1. MgHfIrCu [F-43m]: ML-r²SCAN predicted electronic band gap 0.0 eV
2. YCuOSe [P4/nmm], point defect Zr_Y: ML-HSE06 (remark: further charges may be stable) trap level Et − Ev (+/0) 1.8 eV
3. a-SiO2-B2O3-P2O5 (28.4 mol% B2O3 and 13.5 mol% P2O5, balance SiO2): ML-r2SCAN+rVV10 (remark: a learned potential made the glass) formation energy -2.6 eV per atom
4. BaSn0.25Ti0.75O3/KNbO3 heterojunction (substrate: KTaO3(001)): an ML model of a dielectric-dependent hybrid + spin-orbit coupling (remark: this method failed a lab check) band offset VBM(BaSn0.25Ti0.75O3) − VBM(KNbO3) -0.1 eV
5. PtRhSe4 [P2/m]: ML-r2SCAN+rVV10 incompressibility 64 GPa
6. Y3GaO6 [Cmc21]: ML-r2SCAN+U, with HSE06's ε∞ low-frequency dielectric constant 13
7. monolayer HfSe2 on TiN(100): ML-r2SCAN+rVV10 unrelaxed work of adhesion 0.9 J m⁻²
8. CoRh2O4 [Imma]: ML-r2SCAN+U predicted electronic band gap 0.7 eV
9. PtNi5Au8 [F-43m]: ML-r²SCAN shear modulus μ 36 GPa
10. RbK2GeSe3(001) slab [C2/m]: ML-r2SCAN+rVV10 ionisation energy 3.5 eV
11. Hf8Zr3PdN10(10-12) slab [P63/mmc]: ML-r²SCAN work function 3.4 eV
12. monolayer MoTe2 on ZrSiSe: ML-r2SCAN+rVV10 unrelaxed work of adhesion 0.3 J m⁻²